About these data: all values are estimated by a machine-learned model of the named method and are neither calculated nor measured. Some random noise has been added.

Estimated relaxed separation energy per unit area for the interface between Ba(110) and TiC(110) (rock salt structure) containing H at a dose of 5.7e14 cm^-2 (remark: not checked against measurements) (ML-r2SCAN): about 2.0 J/m2.
Our ML-r2SCAN+rVV10 estimate of the relaxed separation energy per unit area for the Au(111)/TiO2-ended SrTiO3(001) (cubic perovskite structure) boundary decorated with O at a coverage of 1/4 ML (remark: this method failed a lab check: a work of adhesion's change between two substrates) is 1.1 J/m2.
For the work of adhesion (energy per area to part the interface into relaxed surfaces, leaving the impurity where the energy is lower) of the interface between NiAl(110) and WSi-ended W5Si3-type W5Si3(110) containing a sheet density of 1.0e15 F atoms per cm² (remark: this method has passed no lab check, and failed one on pairs that react), ML-r2SCAN+rVV10 yields 0.6 J/m².
Using ML-r2SCAN, we find that the relaxed separation work (lower of the values for leaving the impurity on the film or on the substrate) for the interface between Au(111) and SiC(110) (zinc blende structure) containing 7.5 atoms/nm² of Mn (remark: not checked against measurements) is 2.2 J/m2.
When TiN(001) on C49-type TiSi2(111) with H at 1.5 atoms per nm² where the two meet (remark: not checked against measurements) is treated with ML-r2SCAN, the relaxed separation work is about 1.1 J/m2.
